These calculated values have been blurred a little, so none is exact

crystal  symmetry  system  method  remark  result
α-Al2O3  -  C_Al-Ti_Al pair  approximate HSE06  C_Al–Ti_Al(-1) has rearranged away from the named sites  energy gain upon C_Al(-1) + Ti_Al(0) → C_Al–Ti_Al(-1) 1.68 eV
monoclinic HfO2  -  complex of a Nb_Hf substitution and an O_i interstitial  approximate HSE06  the host may rearrange around Nb_Hf–O_i(-3)  binding energy (attraction positive) for Nb_Hf(-1) + O_i(-2) → Nb_Hf–O_i(-3) -0.19 eV
MgO  Fm-3m  vacancy left by a missing Mg atom immediately neighbouring a single Mg vacancy  approximate HSE06  v_Mg–v_Mg(0) can rearrange into a lower defect; the host may rearrange around v_Mg–v_Mg(0)  binding energy of the pair in charge state 0 1.17 eV
BN  F-43m  complex of magnesium replacing a boron atom and sulfur substituting for nitrogen  approximate HSE06  -  Fermi-level-dependent binding energy at the conduction band's bottom 0.12 eV
fluorite CaF2  -  single La atom replacing Ca and an extra H atom between lattice sites side by side  approximate HSE06  the host may rearrange around La_Ca–H_i(-2); the host may rearrange around La_Ca(-2); some electrons of La_Ca(-2) may be the host's own; a lower state of La_Ca(-2) may be missing  complex binding energy with E_F at the conduction band's bottom 0.2 eV
diamond (C)  -  N on C's site next to interstitial C  approximate HSE06  -  binding energy (positive if they attract) (N_C(0) + C_i(-1) → N_C–C_i(-1)) 5.56 eV
wurtzite AlN  -  N_i-N_i complex  approximate HSE06  -  defect-pair binding energy for N_i(0) + N_i(+1) → N_i–N_i(+1) 1.85 eV
zinc-blende ZnSe  F-43m  H interstitial next to an extra, interstitial H atom  approximate HSE06  -  binding energy (positive if they attract) (Fermi level at the conduction band's bottom) 1.65 eV
wurtzite GaN  -  Ca in place of one Ga atom paired with a Ga vacancy  approximate HSE06  the host may rearrange around Ca_Ga–v_Ga(0); Ca_Ga–v_Ga can rearrange into a lower defect  binding energy of the neutral pair 1.98 eV
beta-Ga2O3  -  nearest-neighbor pair of Ge replacing a Ga atom and Ca on the Ga site  approximate HSE06  -  charge-conserving binding energy for Ca_Ga(-1) + Ge_Ga(+1) → Ca_Ga–Ge_Ga(0) 0.4 eV
α-quartz GeO2  -  N-on-O substitution paired with N on the O sublattice at nearest-neighbour distance  approximate HSE06  the host may rearrange around N_O–N_O(+2)  stabilization energy of the pair in N_O(+1) + N_O(+1) → N_O–N_O(+2) 3.08 eV
rhombohedral LaAlO3  R-3c  Si-on-Al substitution paired with the Mg_Al substitutional defect at nearest-neighbour distance  approximate HSE06  -  pair binding energy at total charge +1 0.57 eV
3C-SiC  F-43m  C on the Si site next to O at a C site  approximate HSE06  -  binding energy of the complex formed via C_Si(0) + O_C(+2) → C_Si–O_C(+2) 1 eV
α-quartz SiO2  -  Zr in place of one Si atom beside Hf on the Si site  approximate HSE06  -  defect-pair binding energy for Hf_Si(0) + Zr_Si(-1) → Hf_Si–Zr_Si(-1) 0.68 eV
InGaZnO4  P2/m  substitutional Sn on the In site and one W atom in place of a host In atom on neighbouring sites, an ordered alloy  approximate HSE06  -  fixed-charge binding energy for Sn_In(+1) + W_In(+1) → Sn_In–W_In(+2) -0.81 eV
monoclinic ZrO2  P21/c  1NN complex of one Y atom in place of a host Zr atom with Ta occupying one Zr site  approximate HSE06  -  charge-conserving binding energy for Ta_Zr(+1) + Y_Zr(0) → Ta_Zr–Y_Zr(+1) -0.03 eV
wurtzite ZnO  -  complex of the Ag_Zn substitutional defect and a vacancy on the Zn sublattice at nearest-neighbour separation  approximate HSE06  -  stabilization energy of the pair in Ag_Zn(0) + v_Zn(-1) → Ag_Zn–v_Zn(-1) 0.48 eV
ZB InP  -  Mg_In-H_i pair  approximate HSE06  -  binding energy when E_F lies at mid-gap 0.89 eV
SiGe, ordered as zinc blende (the real alloy is random)  -  complex of the H interstitial and one Sn atom in place of a host Ge atom at nearest-neighbour separation  approximate HSE06  Sn_Ge(0) can rearrange into a lower defect  Fermi-level-dependent binding energy at mid-gap 0.03 eV
bixbyite Y2O3  -  Al occupying one Y site paired with a single F atom replacing O at nearest-neighbour distance  approximate HSE06  -  neutral complex dissociation energy 0.63 eV
GaSb-I  -  Te substituting for Sb paired with the Te-on-Sb substitution at nearest-neighbour distance  approximate HSE06  -  binding energy (Fermi level at the conduction band's bottom) -0.83 eV
Hf0.5Zr0.5O2 in hafnia's polar orthorhombic form, with Hf and Zr in alternate (001) planes  -  Ga replacing a Hf atom next to La on the Hf site  approximate HSE06  the host may rearrange around Ga_Hf–La_Hf(+1); a lower state of Ga_Hf–La_Hf(+1) may be missing; the host may rearrange around La_Hf(+1)  binding energy (positive if they attract) (Ga_Hf(0) + La_Hf(+1) → Ga_Hf–La_Hf(+1)) 1.14 eV
zinc-blende GaAs  F-43m  As on Ga's site next to Mg on Ga's site  approximate HSE06  -  fixed-charge binding energy (q = 0) 0.43 eV
hafnon (HfSiO4)  -  one F atom in place of a host O atom directly beside F substituting for O  approximate HSE06  -  binding energy (positive if they attract) (F_O(+1) + F_O(+1) → F_O–F_O(+2)) -0.42 eV